Machine-learning estimates, not calculations

Fd-3m LiZn(100) on P63/mmc Mg(0001) by estimated r2SCAN+rVV10 => interface separation energy 1.4 J/m2
hexagonal TaS₂ (0001)/monoclinic NdS₂ (100) junction by estimated r2SCAN+rVV10 (remark: this method failed a lab check: work of separation) => interface separation energy 0.6 J/m2
film of Al (111) on TaN-terminated Ta₂N (10−11) (ε-Fe2N structure) by estimated r2SCAN+rVV10 (remark: this method has passed no lab check, and failed one on pairs that react) => work of interfacial separation per unit area 2.4 J/m2
tetragonal Ta₃B₂ (100)/orthorhombic HfSi (001) junction by estimated r2SCAN+rVV10 => interface separation energy 3.6 J/m2
hexagonal Pt₂B (10-10)/cubic Mo₃Ge (111) junction by estimated r2SCAN+rVV10 => interface separation energy 4.6 J/m2
fcc Pt (110)/monoclinic BiSe₂ (10-1) junction by estimated r2SCAN+rVV10 (remark: this method failed a lab check: work of separation) => interface separation energy 2.6 J/m2
tetragonal Ta₂Si (112)/hexagonal ZnO (11-20) junction by estimated r2SCAN+rVV10 (remark: this method failed a lab check: work of separation) => interface separation energy 3 J/m2
Pnma YCrO3(100) on Fm-3m Rb2TeCl6(110) by estimated r2SCAN+rVV10 => interface separation energy 0.6 J/m2
Fm-3m Al(111) on Fd-3m Si(111) by estimated r2SCAN+rVV10 (remark: this method failed a lab check: work of separation) => interface separation energy 2.1 J/m2
delafossite PtCoO₂ (11-20)/cubic Pd₃Sn (100) junction by estimated r2SCAN+rVV10 => interface separation energy 2.4 J/m2
tetragonal NbAs (101)/defect chalcopyrite ZnAl₂Te₄ (100) junction by estimated r2SCAN+rVV10 (remark: this method failed a lab check: work of separation) => interface separation energy 1.4 J/m2
L21 Co₂FeAl (100)/orthorhombic Ni₃B (001) junction by estimated r2SCAN+rVV10 => interface separation energy 4.6 J/m2
rhombohedral SrSn₂As₂ (0001)/bcc Cr (110) junction by estimated r2SCAN+rVV10 => interface separation energy 1.5 J/m2
tetragonal TaMoN (001)/PbFCl-type BaHBr (001) junction by estimated r2SCAN+rVV10 (remark: this method failed a lab check: work of separation) => interface separation energy 0.7 J/m2
fcc Cu (100)/orthorhombic InPO₄ (011) junction by estimated r2SCAN+rVV10 (remark: this method failed a lab check: work of separation) => interface separation energy 1.3 J/m2
film of Pt₃Sn (111) on Ta-terminated Ta₂B (001) (CuAl2 structure) by estimated r2SCAN+rVV10 (remark: this method has passed no lab check, and failed one on pairs that react) => work of interfacial separation per unit area 4.8 J/m2
orthorhombic ZrGeTe₄ (010)/orthorhombic InS (010) junction by estimated r2SCAN+rVV10 => interface separation energy 0.3 J/m2
L12 VRh₃ (100)/hexagonal Zr (10-10) junction by estimated r2SCAN+rVV10 => interface separation energy 5 J/m2
L21 Co₂FeAl (110)/tetragonal Ta₂Se (001) junction by estimated r2SCAN+rVV10 => interface separation energy 1.1 J/m2
tetragonal W₂B (001)/hexagonal NiSb (10-10) junction by estimated r2SCAN+rVV10 => interface separation energy 3 J/m2
rhombohedral Bi (0001)/hexagonal Tc (0001) junction by estimated r2SCAN+rVV10 => interface separation energy 1.4 J/m2
L21 Co₂FeAl (110)/tetragonal TiAl₃ (001) junction by estimated r2SCAN+rVV10 => interface separation energy 3.8 J/m2
cubic LaH₂ (110)/cubic TiNiSn (110) junction by estimated r2SCAN+rVV10 (remark: this method failed a lab check: work of separation) => interface separation energy 2.4 J/m2
Cmc21 MoP2(010) on Fm-3m Na2Se(111) by estimated r2SCAN+rVV10 (remark: this method failed a lab check: work of separation) => interface separation energy 0.3 J/m2